# Output of a DFT surrogate for materials that may not exist (not simulated directly)

triclinic C12H8Ag3N3O7 (P-1) / ML-r2SCAN+rVV10 / cohesive energy per atom 5.00 eV per atom
orthorhombic SnMgNb (Ama2) / ML-r2SCAN meta-GGA / cohesive energy per atom 3.91 eV per atom
La12Zn3SbPt2 (Ima2) / ML-r2SCAN meta-GGA / cohesive energy per atom 4.21 eV per atom
rhombohedral YBiSe3 (R3m) / ML-r2SCAN meta-GGA / cohesive energy per atom 4.07 eV per atom
monoclinic Ga2Au2Se3S (C2) / ML-r2SCAN+rVV10 / cohesive energy per atom 3.52 eV per atom
tetragonal GaPd7Si2Te2 (I4/mmm) / ML-r2SCAN meta-GGA / cohesive energy per atom 4.23 eV per atom
trigonal Cu4YAg3 (P3m1) / ML-r2SCAN+rVV10 / cohesive energy per atom 3.83 eV per atom
trigonal InBiCaCl6 (P-31c) / ML-r2SCAN+rVV10 / cohesive energy per atom 3.40 eV per atom
tetragonal GaAuK2 (P4/nmm) / ML-r2SCAN+rVV10 / cohesive energy per atom 2.43 eV per atom
cubic Hg2ErLi (Fm-3m) / ML-r2SCAN meta-GGA / cohesive energy per atom 2.25 eV per atom
tetragonal GaZnNiMn (I-42m) / ML-r2SCAN meta-GGA / cohesive energy per atom 3.28 eV per atom
RaAu2SiS4 (R3) / ML-r2SCAN meta-GGA / cohesive energy per atom 4.10 eV per atom
monoclinic Co2ZrP12 (C2/c) / ML-r2SCAN+rVV10 / cohesive energy per atom 4.38 eV per atom
orthorhombic CuRh2Sr2 (Immm) / ML-r2SCAN meta-GGA / cohesive energy per atom 3.87 eV per atom
orthorhombic Bi2Ca2S5 (Pnma) / ML-r2SCAN+rVV10 / cohesive energy per atom 4.09 eV per atom
hexagonal SrSi2 (P6/mmm) / ML-r2SCAN meta-GGA / cohesive energy per atom 4.01 eV per atom
orthorhombic GaTlAg2Te4 (P2221) / ML-r2SCAN meta-GGA / cohesive energy per atom 2.69 eV per atom
hexagonal Co3YSi2 (P6/mmm) / ML-r2SCAN meta-GGA / cohesive energy per atom 5.19 eV per atom
hexagonal MoMn6Zr3C7 (P-6) / ML-r2SCAN meta-GGA / cohesive energy per atom 5.94 eV per atom
NiGeB (F-43m) / ML-r2SCAN meta-GGA / cohesive energy per atom 4.88 eV per atom
tetragonal Sr3P2F4 (P4/mmm) / ML-r2SCAN meta-GGA / cohesive energy per atom 4.88 eV per atom
Y3PSe3 (P21/m) / ML-r2SCAN+rVV10 / cohesive energy per atom 5.57 eV per atom
monoclinic Hf3Y10Cl2O20 (Cm) / ML-r2SCAN meta-GGA / cohesive energy per atom 7.17 eV per atom
Co3Se (P42/n) / ML-r2SCAN meta-GGA / cohesive energy per atom 4.14 eV per atom